According to ML-r2SCAN+U and HSE06, Sr$_2$CaGe$_2$O$_7$ (space group P$\bar{4}$2$_1$m, tetragonal) has an ε$_{inf}$ of 2.8.

According to ML-GGA-PBEsol, intermetallic Ta$_2$V$_3$(100) (space group Pnma, orthorhombic) has a work function Φ of 4.0 eV.

According to ML-r²SCAN, intermetallic MnMoPt (space group P4mm, tetragonal) has a modulus of rigidity (G) of 85 GPa.

According to ML-r2SCAN with HSE06 band edges, a Ti$_2$Ga/ZnO(10$\bar{1}$0) Schottky junction (remark: this method failed a lab check) has a Schottky barrier height for electrons of -0.3 eV.

At the ML-HSE level, a S-on-Hf antisite defect ($\mathrm{S_{Hf}}$) in SrHfZn$_2$Sn$_2$S$_9$ (space group C2/m, monoclinic) (remark: further charges may be stable) shows a donor level (+1/0) above E$_v$ of 0.6 eV.

According to ML-r²SCAN, the thallium zirconium oxide TlZr$_2$O$_2$ (space group I4/mmm, tetragonal) has a B$_0$ of 129 GPa.

According to ML-r²SCAN, the Zn_Cu + Cu_Zn antisite pair in intermetallic Zr$_2$CuZn$_3$ (space group P6$_3$/mmc, hexagonal) (charge: 0) has an energy cost of swapping two nearby atoms of 0.2 eV.

At the ML-r²SCAN level, the Ni_Sn + Sn_Ni antisite pair in intermetallic NiSn (space group Pnma, orthorhombic) (charge: 0) shows an energy cost of swapping two nearby atoms of 2.8 eV.

At the ML-r²SCAN level, the titanium iron silicide TiFe$_{14}$Si$_4$ (space group Cm, monoclinic) shows a resistivity ρ at 300 K of 58 μΩ-cm.

At the ML-r²SCAN level, C$_{18}$H$_{19}$N(102) (space group C2, monoclinic) shows an IP of 5.1 eV.

According to ML-HSE06 + SOC, InAs0.4375P0.5625/In0.125Al0.625Ga0.25As0.5Sb0.5 on InP(001) (remark: this method failed a lab check) has a band offset CBM(In$_{0.125}$Al$_{0.625}$Ga$_{0.25}$As$_{0.5}$Sb$_{0.5}$) − CBM(InAs$_{0.4375}$P$_{0.5625}$) of 0.9 eV.

At the ML-HSE level, RbH3FPO4 (space group Pna2_1, No. 33) shows an estimated E$_g$ of 7.5 eV.